Surrogate-model predictions

ML-predicted r2SCAN gives substitutional P on the O sublattice diffusing with a O vacancy [-1] in polar orthorhombic HfO2 a rate-limiting migration barrier of 2.82 eV. surrogate HSE06 predicts that a single F atom replacing O immediately neighbouring interstitial F in HfZrO4 (Pc) (an ordered alloy) (remark: shallow levels aren't counted) has a transition level above valence band (0/-2) of 5.25 eV. estimated HSE06 predicts that Zn occupying one B site adjacent to one Sr atom in place of a host B atom in cubic BN has a binding energy (positive if they attract) (between neutral defects) of 1.42 eV. ML-predicted HSE06 predicts that the As_Mo-W_Mo complex in 2H-MoS2 (P63/mmc) has a Fermi-level-dependent binding energy at the conduction band's bottom of -0.09 eV. ML-estimated HSE06 gives S interstitial in charge state +1 in SiO2 (P3221) (α-quartz) an activation energy for migration of 0.87 eV. ML-HSE06 predicts that a complex of a single Ge atom replacing Ga and W at a site normally held by Ga at nearest-neighbour separation in β-Ga2O3 has a defect-pair binding energy for Ge_Ga(+1) + W_Ga(+1) → Ge_Ga–W_Ga(+2) of -0.37 eV. ML-estimated HSE06 gives the C_Sn-Na_Sn pair in litharge-type SnO (remark: shallow levels aren't counted) a transition level above valence band (+1/-1) of 0.46 eV. ML-predicted r2SCAN gives Sb migration by the interstitial mechanism in GaP (F-43m) (zinc-blende, charge +3) a hopping barrier for long-range diffusion of 1.49 eV. ML-HSE06 predicts that F on the C sublattice as a nearest neighbour of the Pt_C substitutional defect in 4H-SiC (P63mc) has a binding energy (positive if they attract) (between neutral defects) of 2.51 eV. ML-estimated HSE06 predicts that the Be_i-Be_i complex in wurtzite GaN (remark: shallow levels aren't counted) has a ε(+4/+2) referenced to the valence band edge of 2.53 eV. ML-predicted HSE06 gives the nearest-neighbour pair of O at an interstitial site and substitutional N on the O site in monoclinic ZrO2 (P21/c) a binding energy (positive if they attract) (between neutral defects) of 1.33 eV. surrogate HSE06 predicts that Be on Si's site next to Ge on Si's site in orthorhombic Si2N2O (remark: shallow levels aren't counted) has a E(+1/0) − E_VBM of 0.2 eV.